compound & space group & system & functional & defect formation energy E$_{form}$ of a closely spaced antisite pair [eV] \\
\hline
monoclinic MnTi$_{2}$O$_{2}$(AsO$_{4}$)$_{2}$ & #14 & Mn–Ti antisite pair, charge: 0 & ML-r2SCAN+U & 1.13 \\
monoclinic BaTiS$_{4}$ & #15 & S–Ti antisite pair, charge: 0 & ML-r2SCAN+rVV10 & 3.43 \\
Nd2MoO6 & C2/c & Mo and Nd on each other's sites, charge: 0 & ML-r2SCAN meta-GGA & 3.19 \\
monoclinic Sr$_{5}$RaTi$_{4}$O$_{15}$ & #8 & Ra–Ti antisite pair, charge: 0 & ML-r2SCAN meta-GGA & 4.64 \\
orthorhombic ordered Mg$_{3}$Te$_{0.75}$Se$_{0.25}$N$_{4}$ & #31 & Mg–Te antisite pair, charge: 0 & ML-r2SCAN meta-GGA & 2.43 \\
rhombohedral Nb$_{6}$ON & #155 & N–O antisite pair, charge: 0 & ML-r2SCAN meta-GGA & -0.16 \\
orthorhombic Y$_{6}$Pt$_{2}$Al & #71 & Y–Pt antisite pair, charge: 0 & ML-r2SCAN meta-GGA & 2.66 \\
Zn4P6N12S & I-43m & N and S on each other's sites, charge: 0 & ML-r2SCAN meta-GGA & 5.02 \\